Estimates only: a machine-learned model predicted what each named method would give, and no value below is a calculation or measurement. Some random noise has been added.

ML-r2SCAN+rVV10 puts the relaxed work of separation (cost per unit area of detaching the film, with the impurity on the more favourable face) for SiC(110) (zinc blende structure) covered first with an amount of Cl equivalent to 0.38 ML and then with Au(111) (remark: this method failed its lab check) at 0.2 J/m².
According to ML-HSE06, the pair binding energy for Li on the Ge sublattice and the Cu_Si substitutional defect on neighbouring sites in SiGe, ordered as zinc blende (the real alloy is random) (remark: all defects neutral) equals 1.53 eV.
Result for one Li atom in an interstitial position at the Si(111) face beneath a layer of RhSn (remark: an idealized interface), ML-r2SCAN level, best-site segregation energy (interface minus semiconductor interior): -1.1 eV.
The value we adopt for the ML-HSE06 binding energy (cost of moving the two defects far apart, all species neutral) of Cl at an interstitial site as a nearest neighbour of an interstitial Cr atom in SnO is about 0.1 eV.
System: Bi occupying one O site directly beside one Si atom in place of a host Cu atom in Cu2O (Pn-3m); functional: ML-HSE06; binding energy (neutral pair relative to its separate neutral parts, positive if bound): about 1.1 eV.
For the relaxed work of separation (impurity left on the energetically preferred surface) for the Sc(0001)/Si2N2O(110) (sinoite structure) interface with an amount of H equivalent to 1.40 ML (remark: not checked against measurements), the ML-r2SCAN value is about 1.8 J/m2.
Our ML-HSE06 estimate of the binding energy for the Mo_i defect adjacent to Cl substituting for O in SnO2 (P42/mnm) (remark: all defects neutral) is -0.36 eV.
Next is Se at a site normally held by F and the Li-on-Ca substitution side by side in CaF2 (Fm-3m), where ML-HSE06 puts the neutral complex binding energy at 3.14 eV.
